Estimates, from a fitted model

ML-estimated Young's modulus [GPa]:
ZnTiNi2Bi2 110
GeTe₃ (#59) 33
C2/m C3Fe2Tm2 180
ErAl2Te5 44
Ti₀.₆₅Ta₀.₁₁V₀.₂₃₅₂Mo₀.₀₀₄₈C 470
Ti-Cu-Pt compound TiCu₂Pt₃ 210
Mn0.1Co0.9Ge 210
lanthanum calcium boride La₀.₈₅Ca₀.₁₅B₆ 290
yttrium iron manganese silicide YFe₁.₄₇Mn₀.₅₃Si₂ 180
Ce3InCN 120
cerium carbide CeC₃ 120
Er-Hf-Sn compound Er₃Hf₁₀Sn₆ 130
C3Cr2Yb2 180
Ti₀.₃₉Ta₀.₂₃₂Nb₀.₃₄₈V₀.₀₃C 508
AlSiMo 300
Er₀.₆₆₇Yb₀.₆₆₇Lu₀.₆₆₇Ge₀.₀₆Si₁.₉₄O₇ (#12) 190